Learned estimates of DFT results for real and hypothetical materials (not simulated directly)

ScO(OH) (Pnma) | ML-DD-r2SCANH with spin-orbit coupling | estimated band gap: 8.0 eV
CaVGa4Cu2Pt2 (#44) | ML-r²SCAN | K_0: 115 GPa
molybdenum (#223), dilute-limit Ti incorporation | ML-r²SCAN | heat of solution ΔH_sol from the pure element: -0.6 eV
Ce2Ni3Ge5 (#123) | ML-r²SCAN | ω_p: 2.4 eV
monolayer MoS2 on NiSi2(111) | ML-r2SCAN+rVV10 | energy per unit area to separate the interface into unrelaxed slabs: 0.4 J m⁻²
KNbO3/Na0.5Ag0.5NbO3 on Ba0.5Pb0.5TiO3(001) | an ML model of a dielectric-dependent hybrid + SOC (remark: this method failed a lab check) | conduction-band edge of Na0.5Ag0.5NbO3 above that of KNbO3: 0.2 eV
ScGa8AsP8 (#115) | ML-HSE06, on the structure from r2SCANh | ion-clamped dielectric constant from the HSE06 hybrid functional: 9
CrCa (#123) | ML-r²SCAN (remark: without LO-TO splitting) | top zone-centre optical mode: 230 cm^-1
silver orthothiophosphate (#31), phosphorus–sulfur anti-site defect pair, charge: 0 | ML-r²SCAN | E_f (close antisite pair): 3.8 eV
titanium trisulfide monolayer/cadmium(10-10) interface | ML-r2SCAN+rVV10 with HSE06 band edges (remark: this method failed a lab check) | electron barrier height: 0.2 eV
calcium zinc arsenate hydroxide (#19) | ML-r²SCAN | effective mass (holes): 2.8 m0
Hf in Pd at 700 K | ML-r²SCAN | grain-boundary segregation free energy ΔG_seg: 0.0 eV